Output of a DFT surrogate for known or invented materials:

[ML-r2SCAN+rVV10] ordered Rb0.2K0.8At (space group No. 71): formation energy per atom = -1.49 eV per atom
[ML-r2SCAN meta-GGA] Ta2Pd5Pt5 (space group C2/m): formation energy per atom = -0.53 eV per atom